Machine-learning estimates, not calculations

Within ML-estimated r²SCAN+rVV10, Fd-3m ScNi2(100) on P4132 Mo3Al2C(100) is found to have a work of separation of 4.32 J/m².